Estimated by a model fitted to DFT

{"compound": "Cu₃Al(001)/yttrium monoselenide (100) interface", "method": "ML-estimated r2SCAN+rVV10", "work of separation [J/m^2]": 1.91}
{"compound": "iridium monosilicide (010)/MnPd(101) interface", "method": "ML-estimated r2SCAN+rVV10", "work of separation [J/m^2]": 3.21}
{"compound": "Fm-3m Au(111) on Cmcm SnSe(111)", "method": "ML-estimated r2SCAN+rVV10", "remark": "this method failed a lab check: work of separation", "work of separation [J/m^2]": 0.98}
{"compound": "tungsten carbide (101̄0)/MgBe₂N₂(101̄1) interface", "method": "ML-estimated r2SCAN+rVV10", "remark": "this method failed a lab check: work of separation", "work of separation [J/m^2]": 1.05}
{"compound": "BaPd(010)/potassium oxide (110) interface", "method": "ML-estimated r2SCAN+rVV10", "remark": "this method failed a lab check: work of separation", "work of separation [J/m^2]": 0.85}
{"compound": "Zr₃GeO₈(001)/neodymium orthoborate (101) interface", "method": "ML-estimated r2SCAN+rVV10", "work of separation [J/m^2]": 1.48}
{"compound": "NbRh₃(110)/tungsten carbide (101̄0) interface", "method": "ML-estimated r2SCAN+rVV10", "work of separation [J/m^2]": 4.81}
{"compound": "molybdenum(110)/FeAl₆(100) interface", "method": "ML-estimated r2SCAN+rVV10", "work of separation [J/m^2]": 4.09}
{"compound": "I4/mmm HfH2(101) on P63/mmc Be(0001)", "method": "ML-estimated r2SCAN+rVV10", "work of separation [J/m^2]": 2.71}
{"compound": "nickel monoaluminide (111)/SrMg₂Sb₂(0001) interface", "method": "ML-estimated r2SCAN+rVV10", "remark": "this method failed a lab check: work of separation", "work of separation [J/m^2]": 2.04}
{"compound": "YPd₃(100)/BiGaO₃(010) interface", "method": "ML-estimated r2SCAN+rVV10", "remark": "this method failed a lab check: work of separation", "work of separation [J/m^2]": 1.34}
{"compound": "I-42m Cu2ZnGeS4(110) on Fm-3m GeTe(110)", "method": "ML-estimated r2SCAN+rVV10", "work of separation [J/m^2]": 0.58}
{"compound": "titanium dioxide (101) (rutile type)/CuPd(110) interface", "method": "ML-estimated r2SCAN+rVV10", "remark": "this method failed a lab check: a work of adhesion's change between two substrates", "work of separation [J/m^2]": 1.13}
{"compound": "Fm-3m PmPo(100) on I-42m V3S(110)", "method": "ML-estimated r2SCAN+rVV10", "work of separation [J/m^2]": 1.83}
{"compound": "Pt3Sn(111) on Y2Si2O7(111) (thortveitite structure)", "method": "ML-estimated r2SCAN+rVV10", "remark": "this method failed a lab check: a work of adhesion's change between two substrates", "work of separation [J/m^2]": 0.86}
{"compound": "Pnma MoGe2(101) on P63/mmc Ti2GaN(0001)", "method": "ML-estimated r2SCAN+rVV10", "work of separation [J/m^2]": 4.13}
{"compound": "indium(101)/RbErO₂(101̄4) interface", "method": "ML-estimated r2SCAN+rVV10", "remark": "this method failed a lab check: work of separation", "work of separation [J/m^2]": 0.67}
{"compound": "R-3 CaMgC2O6(10-11) on C2/c Nb2O5(100)", "method": "ML-estimated r2SCAN+rVV10", "work of separation [J/m^2]": 0.77}
{"compound": "R-3m Bi4Se3(0001) on Fm-3m Mg2Ge(111)", "method": "ML-estimated r2SCAN+rVV10", "remark": "this method failed a lab check: work of separation", "work of separation [J/m^2]": 0.87}
{"compound": "strontium pyroborate (001)/palladium sulfide (110) interface", "method": "ML-estimated r2SCAN+rVV10", "work of separation [J/m^2]": 0.44}
{"compound": "dimolybdenum nitride (001)/Y₅Ge₃(101̄0) interface", "method": "ML-estimated r2SCAN+rVV10", "work of separation [J/m^2]": 2.84}
{"compound": "dititanium nitride (111)/strontium fluoride (110) interface", "method": "ML-estimated r2SCAN+rVV10", "remark": "this method failed a lab check: work of separation", "work of separation [J/m^2]": 0.73}
{"compound": "TiGa₃(112)/calcium(100) interface", "method": "ML-estimated r2SCAN+rVV10", "work of separation [J/m^2]": 1.7}
{"compound": "strontium chloride (111)/lead sulfide (110) interface", "method": "ML-estimated r2SCAN+rVV10", "work of separation [J/m^2]": 0.3}